TiB<sub>2</sub> on a 4H-SiC(0001) substrate
functional: ML-r2SCAN with HSE06 band edges
remark: this method failed a lab check
electron Schottky barrier: 0.9 eV

body-centered tetragonal indium, isolated S solute atom
functional: ML-r2SCAN meta-GGA
enthalpy of solution from the pure element: 0.1 eV

Ba<sub>2</sub>RhMg<sub>6</sub> (space group P-3m1)
functional: ML-r2SCAN meta-GGA
estimated VBM–CBM gap: 0.0 eV

Ti<sub>2</sub>VSi<sub>2</sub> (space group P4/mbm), (221) facet
functional: ML-r2SCAN meta-GGA
work function φ: 4.3 eV

Cu<sub>2</sub>MgSiSe<sub>2</sub>S<sub>2</sub> (space group Pmn2<sub>1</sub>), (110) facet, from the bulk band edges
functional: ML-r2SCAN meta-GGA
ionization energy: 5.0 eV

amorphous In<sub>0.28</sub>As<sub>0.25</sub>Se<sub>0.36</sub>S<sub>0.11</sub>
functional: ML-r2SCAN+rVV10
remark: a learned potential made the glass
material density: 5.1 g/cm^3

amorphous silicon bismuth boron oxynitride (Bi/(Si+Bi+B) = 0.28, B/(Si+Bi+B) = 0.24, N/(N+O) = 0.05)
functional: ML-r2SCAN with HSE06's shift
remark: a learned potential made the glass; this method failed a lab check
estimated Tauc gap: 4.3 eV

Co<sub>2</sub>ZnGa (space group P4/mmm)
functional: ML-r2SCAN meta-GGA
bare plasma frequency ω<sub>pl</sub>: 3.8 eV